{"formula": "H₄C₂Se₂SO", "sg": "P1", "xc": "ML-r2SCAN+rVV10, averaged at 300 K", "mean hole effective mass m_h* [m0]": 1.37}
{"formula": "Ta₂O₅(111) (B-type pentoxide type) with a Ni(111) overlayer", "xc": "ML-r2SCAN+rVV10", "remark": "this method failed a lab check", "work of separation (WoS) [J m-2]": 1.32}
{"formula": "TaNb₄Cu₄Ge₄", "sg": "C2/m", "xc": "ML-DFT (r2SCAN)", "shear modulus G [GPa]": 95}
{"formula": "BaCeAu₄Ge₄(001) slab", "sg": "P4/mmm", "xc": "ML-RPBE", "ΔE_CO* (RPBE) [eV]": -0.42}
{"formula": "Zn₀.₉₃₇₅Cd₀.₀₆₂₅S₀.₃₇₅Te₀.₆₂₅–InGaAs (In content 50%) heterointerface on a (001) InP substrate", "xc": "ML-HSE06 + spin-orbit coupling", "remark": "this method failed a lab check", "conduction band discontinuity ΔE_c (positive if higher in In₀.₅Ga₀.₅As) [eV]": -0.86}
{"formula": "CuPd(110) on GeO2(0001) (quartz structure)", "xc": "ML-r2SCAN+rVV10 with HSE06 band edges", "n-type Schottky barrier height [eV]": 0.48}
{"formula": "Ge₀.₂₆Si₀.₁₂As₀.₆₂ glass", "xc": "ML-hybrid DFT (HSE06)", "remark": "a learned potential made the glass", "predicted energy gap excluding band tails [eV]": 1.71}
{"formula": "CuZn(110) on BaSO4(001) (baryte structure)", "xc": "ML-r2SCAN+rVV10 with HSE06 band edges", "n-type Schottky barrier height [eV]": 4.19}
{"formula": "CdFe₄O₅", "sg": "Immm", "xc": "ML-r2SCAN+U and HSE06", "static dielectric constant κ": 17.4}
{"formula": "4H-SiC with an amorphous RhO₁.₀₉N₀.₂₇ overlayer", "xc": "ML-r2SCAN with hybrid band edges", "remark": "a learned potential made the glass; this method failed a lab check", "ΔE_c (Rh₁O₁.₀₉N₀.₂₇ relative to 4H-SiC) [eV]": -0.31}
{"formula": "ZnGa₂As₂", "sg": "Pm", "xc": "ML-r2SCAN+rVV10", "shear modulus G [GPa]": 39.5}
{"formula": "RbLa₆RuIO₁₈", "sg": "P312", "xc": "ML-hybrid DFT (HSE06)", "predicted bandgap energy [eV]": 1.84}
{"formula": "hexagonal NbN(101̄2)/rhombohedral FeBO₃(101̄4) interface", "xc": "ML-r2SCAN+rVV10", "remark": "this method failed a lab check", "work of interfacial separation [J m-2]": 2.90}
{"formula": "Cr₂RhPt(111) slab", "sg": "P4/mmm", "xc": "ML-DFT (r2SCAN)", "E_vac − E_F [eV]": 4.76}
{"formula": "Cs₃LiSi₄(001) slab", "sg": "Pnma", "case": "from the bulk band edges", "xc": "ML-DFT (r2SCAN)", "ionization potential [eV]": 2.23}
{"formula": "single-layer BiOCl/NiAl(110)", "xc": "ML-r2SCAN+rVV10", "work of adhesion W_adh for rigid separation [J m-2]": 0.25}